Surrogate-model predictions

[ML-predicted HSE06 hybrid DFT] cubic scandium oxide, Mg_{Sc}-Cd_{Sc} associate: complex binding energy (energy cost of separating the pair) for neutral defects = 0.69 eV
[surrogate HSE06 hybrid DFT] zinc-blende GaP [F-43m], Si on Ga's site next to interstitial vanadium (V, which isn't a vacancy): complex binding energy (energy cost of separating the pair) for neutral defects = 0.42 eV
[ML-HSE06 hybrid DFT] beta-gallium oxide, Li_{Ga}-As_{O} associate: complex binding energy (energy cost of separating the pair) for (As_{O}–Li_{Ga})′′ formed from As_{O}^{×} + Li_{Ga}′′ = 0.45 eV
[ML-estimated HSE06 hybrid DFT] indium phosphide, Mn_{i}-C_{P} associate: complex binding energy (energy cost of separating the pair) for E_F at the VBM = 1.08 eV